Calculated results with some random noise added

crystal; space group; system; theory; remark; result
alpha-Al2O3; R-3c; F_O-Ti_Al complex; approximate HSE06; -; fixed-charge binding energy for F_O(-1) + Ti_Al(-1) → F_O–Ti_Al(-2) 0.83 eV
3C-SiC; -; substitutional Al on the Si sublattice paired with P in place of one Si atom; approximate HSE06; Al_Si(0) may not be converged; equilibrium binding energy at the valence band's top 0.37 eV
α-quartz SiO2; -; complex of C at an O site and a Cu atom at an interstitial site; approximate HSE06; -; neutral binding energy 4.34 eV
baddeleyite-type HfO2; -; Mg occupying one Hf site as a nearest neighbour of Lu on the Hf sublattice; approximate HSE06; -; complex binding energy with E_F at the conduction band's bottom -0.21 eV
diamond cubic Si; -; nearest-neighbour pair of one Al atom in place of a host Si atom and interstitial Cu; approximate HSE06; -; binding energy of the pair in charge state 0 0.71 eV
Hf0.5Zr0.5O2 in hafnia's polar orthorhombic form, with Hf and Zr in alternate (001) planes; -; nearest-neighbour pair of W substituting for Hf and a single La atom replacing Zr; approximate HSE06; -; energy released by the reaction La_Zr(-1) + W_Hf(-2) → La_Zr–W_Hf(-3) -0.12 eV
wurtzite GaN; P63mc; complex of iron substituting for gallium and oxygen on the nitrogen site; approximate HSE06; -; neutral-state association energy 1.05 eV